Surrogate-model predictions (not first-principles results):

crystal  space group  theory  abs(P(EF)) [%]
cubic Mn₂Pt₆B  Fm-3m  ML-r2SCAN  31
monoclinic Co₂WC₃  Cm  ML-r2SCAN  2
NpBi2  Cmcm  ML-r2SCAN+rVV10  0
hexagonal Cr₄CdC₃  P6₃/mmc  ML-r2SCAN  1